# Predictions of a model fitted to DFT (not first-principles results)

compound & symmetry & method & average volume per atom [Å³/atom] \\
\hline
Bi₂ZnS₂O₁₄Te₂ & Cm & ML-r²SCAN & 14.3 \\
Ga₆ScLa & P4/mmm & ML-r²SCAN & 19.4 \\
UAsO₄F & Pnma & ML-r²SCAN+U & 15.6 \\
C12A7 electride (Ca₆Al₇O₁₆) & - & ML-r²SCAN+rVV10 & 14.2 \\